Provenance: each value below was estimated by a machine-learned model emulating the named method, and none was calculated or measured. Some random noise has been added.

Estimated r2SCAN predicts the minimum segregation energy (interface minus semiconductor interior, at the most favourable site) for an interstitial O atom sitting between the Y (hcp) film and the Si(111) surface (remark: an idealized interface) to be -1.9 eV.
In the case of Mn on Ge's site next to interstitial Li in diamond-cubic Ge (Fd-3m), the binding energy Eb for neutral pair from neutral constituents (energy released on pairing) from estimated HSE06 is 1.47 eV.
With estimated HSE06, the binding energy (positive if they attract) (between neutral defects) for the tellurium–vacancy complex (Te_Ge–Vac_Ge) in diamond-cubic Ge (No. 227) is 2.30 eV.
Based on estimated HSE06, the defect-pair binding energy for the Si-on-Se substitution and B on the Mo sublattice in adjacent positions in the single-layer MoSe2 lattice (remark: all defects neutral) is estimated at about 1.8 eV.
[estimated HSE06] The attachment energy (one extra neutral interstitial joining a neutral cluster, positive if bound) for the complex formed when one C atom in an interstitial position joins a monovacancy with one Zn substituted in its first shell in germanium is 4.8 eV.
Our estimated HSE06 estimate of the binding energy (neutral defects, positive if bound) for the $\mathrm{Bi_{Si}}$–$\mathrm{Al_{i}}$ center in zinc-blende Si$_{0.5}$Ge$_{0.5}$ (F$\bar{4}$3m, alloy in an ordered configuration) is about -0.1 eV.
If you need the bulk-to-interface transfer energy (dopant energy at the best interface site minus that in the semiconductor) for Sc5Si3 on Si(111) with an extra Nb atom between lattice sites at the interface (remark: an idealized interface), estimated r2SCAN gives -2.3 eV.
Using estimated HSE06, we find that the binding energy (positive if they attract) (between neutral defects) for Br on Si's site next to Cl on Si's site in diamond cubic Si (Fd-3m) is 3.15 eV.
Within the estimated HSE06 approximation, the E_b (neutral pair from neutral constituents, isolated defects minus complex) for Br(S)-Ru(Zn) in zinc-blende ZnS (F-43m, No. 216) takes the value 0.9 eV.
For reference, the estimated HSE06 binding energy (positive if they attract) (between neutral defects) for a complex of a nitrogen substitutional on sulfur and a boron substitutional on zinc in cubic zinc(II) sulfide is 3.55 eV.
The estimated HSE06 prediction for the association energy (neutral defects, positive means attraction) of a pair made of the Al interstitial and the Fe interstitial in zinc-blende AsB is 1.2 eV.
We report the estimated r2SCAN relaxed work of separation (cost per unit area of detaching the film, with the impurity on the more favourable face) for the In(101)-on-tetragonal zirconia-structured ZrO2(001) interface carrying an amount of O equivalent to 3/4 ML (remark: not checked against measurements) as 0.9 J m-2.
For a layer of Sc(0001) on a substrate of TaN-terminated ε-TaN-structured TaN(0001) with O impurities at 4.3e14 cm⁻² sandwiched between them (remark: this method has passed no lab check, and failed one on pairs that react), we find the estimated r2SCAN+rVV10 work of separation to be 5.1 J m-2.
Method: estimated HSE06; property: E$_{bind}$ for neutral pair from neutral constituents (positive if bound); structure: the Re-Br pair (ReSi–BrSi) in silicon (Si); value: 1.99 eV.
The interfacial work of separation (both surfaces relaxed, impurity retained by the one that binds it more strongly) that estimated r2SCAN+rVV10 assigns to Ni(111) in contact with baddeleyite-structured ZrO2(001) across an interface containing O at an areal density of 7.5 nm^-2 (remark: this method failed a lab check: a work of adhesion's change between two substrates) is about 1.00 J m-2.
When a Bi substitutional on Si next to a Bi substitutional on Si in zinc-blende GeSi (alloy with ordered site occupancy) is treated with estimated HSE06, the binding energy E<sub>b</sub> (neutral defects, positive = bound) is 0.29 eV.
Going by estimated HSE06, the binding energy (positive if they attract) (between neutral defects) for C on O's site next to Co on Sr's site in tetragonal SrTiO3 (I4/mcm) should be 3.25 eV.
